Machine-learning estimates, not calculations

Within ML-r2SCAN+rVV10, P4/nmm CuMnAs(001) on an Ibam Ti<sub>6</sub>Ge<sub>5</sub>(010) substrate is found to have a work of separation of 3.02 J/m². Cmcm ScGe<sub>2</sub>(021) on a R32 Ni<sub>3</sub>Se<sub>2</sub>(01-12) substrate was studied in ML-r2SCAN+rVV10, where its work of separation equals 1.94 J/m². Within ML-r2SCAN+rVV10, I4/mcm Mo2B(001) on Fm-3m AgBr(100) (remark: this method failed a lab check: work of separation) is found to have a work of separation of 1.83 J/m². Within ML-r2SCAN+rVV10, Pnnm Zr<sub>2</sub>Se(100) on a Pbam Ti<sub>9</sub>Se<sub>2</sub>(100) substrate is found to have a work of separation of 3.19 J/m². I4/m Ti<sub>5</sub>Te<sub>4</sub>(110) on a F-43m ZnTe(110) substrate was studied in ML-r2SCAN+rVV10 (remark: this method failed a lab check: work of separation), where its work of separation equals 0.29 J/m². R-3m Ti<sub>8</sub>C<sub>5</sub>(01-15) on a F-43m NbFeSb(110) substrate was studied in ML-r2SCAN+rVV10 (remark: this method failed a lab check: work of separation), where its work of separation equals 2.66 J/m². I4/mmm Mn<sub>2</sub>Au(103) on a C2/m In<sub>2</sub>Ge<sub>2</sub>O<sub>7</sub>(010) substrate was studied in ML-r2SCAN+rVV10 (remark: this method failed a lab check: work of separation), where its work of separation equals 1.87 J/m². Within ML-r2SCAN+rVV10, Pnma Co2Si(100) on Cmcm BaPdS2(010) (remark: this method failed a lab check: work of separation) is found to have a work of separation of 2.03 J/m². P6<sub>3</sub>/mmc Re(10-11) on a Fd-3m LuRh<sub>2</sub>(100) substrate was studied in ML-r2SCAN+rVV10, where its work of separation equals 4.47 J/m². C2/m Ga<sub>2</sub>O<sub>3</sub>(100) on an I4/mcm KN<sub>3</sub>(001) substrate was studied in ML-r2SCAN+rVV10, where its work of separation equals 0.4 J/m². Within ML-r2SCAN+rVV10, the Ti-terminated Ti<sub>5</sub>Si<sub>3</sub>(10−11)–NiAl(110) interface (remark: this method has passed no lab check, and failed one on pairs that react) is found to have a work of separation of 3.18 J/m². Within ML-r2SCAN+rVV10, P6<sub>3</sub>/mmc Mo<sub>2</sub>GaC(0001) on a Fm-3m PbF<sub>2</sub>(111) substrate (remark: this method failed a lab check: work of separation) is found to have a work of separation of 1.23 J/m². P6<sub>3</sub>mc MoN(11-20) on a P6<sub>3</sub>/mmc Zn(0001) substrate was studied in ML-r2SCAN+rVV10, where its work of separation equals 2.25 J/m². Within ML-r2SCAN+rVV10, P6<sub>3</sub>/mmc NbSe<sub>2</sub>(0001) on a Fm-3m LiI(100) substrate (remark: this method failed a lab check: work of separation) is found to have a work of separation of 0.25 J/m². Within ML-r2SCAN+rVV10, P4/mmm FePd(101) on Fm-3m Cu(111) is found to have a work of separation of 3.28 J/m². Within ML-r2SCAN+rVV10, Fm-3m Pt(111) on a R-3 SbI<sub>3</sub>(0001) substrate (remark: this method failed a lab check: work of separation) is found to have a work of separation of 0.83 J/m². Within ML-r2SCAN+rVV10, P-3m1 Sc<sub>2</sub>C(10-10) on a Pnma PtSi(011) substrate is found to have a work of separation of 3.59 J/m². I-4 Cu2ZnGeTe4(001) on I-42d CaGeN2(001) was studied in ML-r2SCAN+rVV10, where its work of separation equals 1.26 J/m². the TiSi(001)–Re(0001) interface was studied in ML-r2SCAN+rVV10 (remark: this method has passed no lab check, and failed one on pairs that react), where its work of separation equals 4.22 J/m². Within ML-r2SCAN+rVV10, Pm-3m CsCl(110) on a Cmcm BaPdS<sub>2</sub>(110) substrate is found to have a work of separation of 0.42 J/m². Within ML-r2SCAN+rVV10, Im-3m Li(110) on a Cmce FeSi<sub>2</sub>(110) substrate (remark: this method failed a lab check: work of separation) is found to have a work of separation of 2.32 J/m². Within ML-r2SCAN+rVV10, F-43m CdS(100) on a Pnma SrZrO<sub>3</sub>(101) substrate is found to have a work of separation of 1.14 J/m². Within ML-r2SCAN+rVV10, the Ti-terminated TiB<sub>2</sub>(0001)–Pt(111) interface (remark: this method has passed no lab check, and failed one on pairs that react) is found to have a work of separation of 6.38 J/m². Within ML-r2SCAN+rVV10, I4/mmm TiH2(101) on P63/mmc CuScO2(11-22) (remark: this method failed a lab check: work of separation) is found to have a work of separation of 1.69 J/m². Within ML-r2SCAN+rVV10, I4/mmm Hf<sub>3</sub>Te<sub>2</sub>(001) on a R-3m RbSmS<sub>2</sub>(0001) substrate (remark: this method failed a lab check: work of separation) is found to have a work of separation of 0.17 J/m². Within ML-r2SCAN+rVV10, P4<sub>2</sub>/mnm MoO<sub>2</sub>(101) on a Fdd2 Au<sub>2</sub>O<sub>3</sub>(010) substrate (remark: this method failed a lab check: work of separation) is found to have a work of separation of 2.49 J/m². R3m MoS<sub>2</sub>(0001) on a P-31m SrSb<sub>2</sub>O<sub>6</sub>(11-20) substrate was studied in ML-r2SCAN+rVV10, where its work of separation equals 0.34 J/m². Fm-3m Pt(110) on an I4<sub>1</sub>/amd Mg<sub>2</sub>NF(101) substrate was studied in ML-r2SCAN+rVV10 (remark: this method failed a lab check: work of separation), where its work of separation equals 1.82 J/m². Within ML-r2SCAN+rVV10, Fd-3m LaMg<sub>2</sub>(111) on a P-3m1 ZrTe<sub>2</sub>(0001) substrate is found to have a work of separation of 1.34 J/m². Within ML-r2SCAN+rVV10, C2/m Nb<sub>6</sub>C<sub>5</sub>(11-1) on a R-3m LiPb(10-11) substrate is found to have a work of separation of 2.16 J/m². Within ML-r2SCAN+rVV10, Pm-3m LaPb<sub>3</sub>(110) on a R3m NiS(02-21) substrate is found to have a work of separation of 1.87 J/m². Within ML-r2SCAN+rVV10, P4<sub>2</sub>/mnm MoO<sub>2</sub>(001) on an I-42d SiO<sub>2</sub>(100) substrate (remark: this method failed a lab check: work of separation) is found to have a work of separation of 1.56 J/m².